# Estimates from a network trained on simulations

[ML-r²SCAN+rVV10] TaN(100) [Fm-3m] deposited on ZrO2(101) [P42/nmc] (remark: this method failed a lab check): work of separation = 2.12 J/m²
[ML-DFT (r2SCAN)] BaGa(BiO3)F2 (space group P63/m), at 300 K: isotopically pure κph = 1.56 W/(m·K)
[ML-r²SCAN+U, with HSE06's ε∞] Ce4Nd3Al8InO24 (space group R32): static dielectric constant = 25.7
[ML-r²SCAN+rVV10] a-Ti15Sb3S82 (remark: a learned potential made the glass): density (d) = 2.51 g/cm3
[ML-r²SCAN0] SrHgPbO3 (space group P-4m2): static dielectric constant = 11.0
[ML-hybrid DFT (HSE06)] (10-10)-oriented BaMg2P2 surface (space group P-3m1), from the bulk band edges: ionization potential = 3.10 eV
[ML-r²SCAN with HSE06 band edges] ZrPt3/AlN(0001) contact (remark: this method failed a lab check): n-type barrier height = 3.12 eV
[ML-DFT (r2SCAN)] (011)-oriented Mg5CrCo6 surface (space group Immm): work function φ = 3.63 eV
[ML-DFT (r2SCAN)] K5Nb2Ga3F24 (space group P-4b2): high-frequency dielectric constant = 2.06
[ML-r²SCAN+rVV10 with HSE06 band edges] BaCO3(101) [Pnma] on top of AgCuS(010) [Cmcm]: Ev(BaCO3) - Ev(AgCuS) = -1.46 eV
[ML-hybrid DFT (HSE06)] (010)-oriented SrCa2O3 surface (space group Imm2), from the bulk band edges: ionization potential = 4.63 eV
[ML-PBEsol+SOC] Sn2NAs (space group P63/mmc): bulk resistivity at room temperature = 20.7 μΩ-cm
[ML-r²SCAN+rVV10] Y5CoSb2 (space group Pnma): B0 = 65 GPa
[ML-DFT (r2SCAN)] LiZr2(AsO4)3 (space group R-3c): heat of formation = -2.25 eV atom⁻¹
[ML-r²SCAN+rVV10] Pb(001)/Li2O(110) (antifluorite type) interface (remark: this method failed a lab check): work of separation = 0.48 J/m²
[ML-HSE06+SOC] Si0.3125Ge0.65625Sn0.03125/GaAs on Si0.15625Ge0.84375(001) (remark: this method failed a lab check): Ev(Si0.3125Ge0.65625Sn0.03125) - Ev(GaAs) = 0.35 eV
[ML-DFT (r2SCAN)] YSnGeTi6O (space group R-3m), (01-18) surface: surface energy σ = 1.63 J/m²
[ML-r²SCAN+rVV10] monolayer MoTe2 on TiSe2: unrelaxed work of adhesion = 0.30 J/m²
[ML-r²SCAN+rVV10] monolayer WSSe (Se side down) contacted by Ti2CCl2: unrelaxed work of adhesion = 0.29 J/m²
[ML-hybrid DFT (HSE06)] BaCu2F8 (space group C2): high-frequency dielectric constant = 2.69
[ML-hybrid DFT (HSE06)] (110)-oriented NaTlTe2 surface (space group I4/mcm), from the bulk band edges: ionization potential = 4.35 eV
[ML-r²SCAN+rVV10 with HSE06 band edges] Zr2TeSe6 (space group C2/m), interstitial Zr, in the growth that favours it most (remark: further charges may be stable): defect formation energy at mid-gap = 0.28 eV
[ML-rev-vdW-DF2] ordered LiBr0.25Cl0.75 (space group Pm-3m): predicted energy band gap = 5.67 eV
[ML-r²SCAN on a learned potential's paths] FeCo3Pt2 (space group P2/c), Co migration by the interstitial mechanism, path: the easiest: migration barrier = 0.49 eV